ML estimates (not calculations)

With ML-r2SCAN meta-GGA, we obtain for amorphous In26Se65Te9 (remark: a learned potential made the glass) an ε(0) of 19.5.

With ML-r²SCAN+U, we obtain for monoclinic FeTl₇(BAs₄O₁₆)(AsO₄)₅ [#5] a shear modulus μ of 29.0 GPa.

With ML-HSE06 + SOC, we obtain for the junction between InGaAs (In content 37.5%) and Al₀.₅Ga₀.₅As₀.₇₅P₀.₂₅ (substrate: InAs(001)) (remark: this method failed a lab check) a hole barrier from the first layer into the second layer of 0.17 eV.

Calculations on the (001) surface of HoCoGe [Pnma] with ML-r2SCAN meta-GGA yield a surface formation energy of 1.65 J/m2.

Calculations on melt-quenched amorphous In₀.₄₆Sn₀.₄₂W₀.₁₂O₁.₈₉ with ML-r²SCAN+rVV10 (remark: a learned potential made the glass) yield an energy of formation from the elements of -1.84 eV per atom.

With ML-r2SCAN meta-GGA, we obtain for BeZn3Cd4Ge8N16 [P1] a static ε_r of 10.9.

With ML-r2SCAN meta-GGA, we obtain for the tetragonal Ca(BF₄)₂(1 0 0) surface [#119] a surface formation energy of 0.25 J/m2.

With ML-r²SCAN+rVV10, we obtain for WSe₂ (0001) with a BiGaO₃ (010) overlayer (remark: this method failed a lab check) a work of separation per unit area of 0.24 J/m2.

Calculations on the hexagonal Co₃Al(0001) surface [#194] with ML-r2SCAN meta-GGA yield a surface formation energy of 2.00 J/m2.

With ML-r²SCAN+rVV10 with HSE06 band edges, we obtain for C in an interstitial position (Cᵢ) in cubic BaTe [#225] (growth conditions giving the lowest defect formation energy) (remark: further charges may be stable) a defect formation energy E^f for a mid-gap Fermi level of 4.52 eV.

With ML-HSE06 + SOC, we obtain for the junction between InAlAs (In content 31.25%) and InAlAs (In content 50%) (substrate: InP(001)) (remark: this method failed a lab check) an electron barrier from the first layer into the second layer of -0.27 eV.

Calculations on melt-quenched amorphous Ge₀.₄₄Si₀.₂₆As₀.₂₅Se₀.₀₅ with ML-r2SCAN meta-GGA (remark: a learned potential made the glass) yield an ε(0) of 18.3.

With ML-r2SCAN meta-GGA, we obtain for orthorhombic Y₃Sc₉Cd₃BiC₄ [#65] an E_form of -0.60 eV per atom.

With ML-HSE06, on the structure from r²SCAN+U, we obtain for Co2As3O10 [Pmn21] an electronic contribution to the dielectric constant of 4.34.

With ML-r²SCAN+rVV10, we obtain for melt-quenched amorphous silicon aluminum oxynitride (Al/(Si+Al) = 0.03, N/(N+O) = 0.3) (remark: a learned potential made the glass) an energy of formation from the elements of -2.29 eV per atom.

With ML-r2SCAN meta-GGA, we obtain for a-Co₀.₃₈Ti₀.₃₅Y₀.₂₇ (remark: a learned potential made the glass; the modulus is about 15% above a fully relaxed glass's) a Young modulus of 68 GPa.